A fitted model's guesses for known or invented materials (not first-principles results).

[ML-r²SCAN] Cu5Hg4Te14Mo4 (P4/mmm): incompressibility = 31.0 GPa
[ML-r²SCAN] BaMn2Al9(0001) surface (P6/mmm): vacuum work function = 3.26 eV
[ML-HSE06 + spin-orbit coupling] In0.1875Al0.375Ga0.4375N/GaN heterojunction, coherently strained to (10−10)-oriented ZnO (remark: this method failed a lab check): conduction band offset of GaN with respect to In0.1875Al0.375Ga0.4375N = 0.06 eV
[ML-r²SCAN] Cu2CdP8 (P1): static εr = 14.3
[ML-r²SCAN] NaVO2(HPO4) (Pbca): predicted energy gap = 2.61 eV
[ML-r²SCAN] Sr2LuO4 (I4/mmm): shear modulus μ = 54 GPa
[ML-HSE06 + spin-orbit coupling] In0.25Al0.75As0.625P0.375/In0.75Ga0.25As on InAs(110) (remark: this method failed a lab check): valence band offset of In0.25Al0.75As0.625P0.375 with respect to In0.75Ga0.25As = -0.26 eV
[ML-r²SCAN] Mg3Be4Cd4Se5S6(111) surface (P-1): surface energy per unit area = 0.47 J/m2
[ML-r²SCAN+rVV10 with HSE06 band edges] β-NaFeO2-type MgSiN2(100)–Al(001) interface: φBn = 2.67 eV
[ML-r²SCAN] Au6MnZn5(101) surface (P4/mmm): vacuum work function = 4.54 eV
[ML-r²SCAN] Zr4SbN3 (P63/mmc): predicted energy gap = 0.00 eV
[ML-r²SCAN] SrLa3Ni8B4C5 (R-3), B–Ni antisite pair, charge: 0: formation energy of a close antisite pair = 2.08 eV
[ML-r²SCAN+rVV10] Li2HoBiTe4 (P2/m), (11-3) surface (remark: 4f levels left out): ionization potential = 5.11 eV
[ML-HSE06 + spin-orbit coupling] InAs/Al0.25Ga0.75As0.3125Sb0.6875 on InP(001) (remark: this method failed a lab check): valence band offset of InAs with respect to Al0.25Ga0.75As0.3125Sb0.6875 = -0.33 eV
[ML-r²SCAN+rVV10] anti-CdI2-type Ta2C(01−11)–Cu(111) interface (remark: this method failed a lab check): work of separation W_sep = 3.41 J/m2
[ML-r²SCAN] Na6Lu2GeSb2O13 (I-43m): high-frequency dielectric constant ε∞ (r2SCAN) = 3.14